# A fitted model's guesses for real and hypothetical materials

compound  symmetry  method  result
Ga₃CsF₈  P4/nmm, tetragonal  ML-r²SCAN+rVV10  hole mass 2.91 m_e
CaAlVSe4  P41  ML-r²SCAN+U  hole mass 3.7 m_e
Ta2Ti17V7PdO46  Amm2  ML-r²SCAN+U  hole mass 13.4 m_e
AgNa₂AsO₄  Pmn2₁, orthorhombic  ML-r²SCAN  hole mass 4.7 m_e
Al₂CuSbO₆  C2/m, monoclinic  ML-r²SCAN  hole mass 5.5 m_e
Ga₈Ag₇NaO₁₆  C2/m, monoclinic  ML-r²SCAN  hole mass 1.84 m_e
Al₂NdYO₆  Pc, monoclinic  ML-r²SCAN  hole mass 2.60 m_e
C₁₈H₁₂F₃NO₃  P1̄, triclinic  ML-r²SCAN+rVV10  hole mass 10.8 m_e
Cs₈H₃Br₄Cl  R3̄m, rhombohedral  ML-r²SCAN+rVV10  hole mass 15.2 m_e
Tl₄AlRb₂I₄F₅  Pmc2₁, orthorhombic  ML-r²SCAN  hole mass 1.16 m_e
Rb2NiPu3O12  R-3m  ML-r²SCAN  hole mass 6.0 m_e
Cd₁₅Se₅S₁₂O₁₈  R3̄, rhombohedral  an ML model of a calculation of effective masses (r²SCAN on HSE06's structure, without spin-orbit coupling)  mean hole mass 4.9 mₑ
Ca2GeTe3S  Cm  ML-r²SCAN+rVV10  hole mass 0.55 m_e
CaMg2Cd3O6  Pbcn  ML-r²SCAN  hole mass 1.54 m_e
SrSnGeO5  C2/c  ML-r²SCAN  hole mass 3.16 m_e
RbAgUS3  Cmcm  ML-r²SCAN  hole mass 5.7 m_e
Ba3P2O6  P-1  ML-r²SCAN  hole mass 3.8 m_e
UFr₂O₂S₂  C2/m, monoclinic  ML-r²SCAN+rVV10  hole mass 4.2 m_e
OsKCs₂O₆  Fmm2, orthorhombic  ML-r²SCAN+U  hole mass 23.1 m_e
Ag₂CaRa₂NF₅  R3̄m, rhombohedral  ML-r²SCAN  hole mass 2.32 m_e
In2AsPS8  C2/m  ML-r²SCAN+rVV10  hole mass 1.20 m_e
W₂ScCuO₈  P1̄, triclinic  ML-r²SCAN  hole mass 4.0 m_e
NaSnHPO₄F  Pnma, orthorhombic  ML-r²SCAN+rVV10  hole mass 1.50 m_e
V₂NiO₆  P4₂/mnm, tetragonal  ML-r²SCAN+U  hole mass 2.35 m_e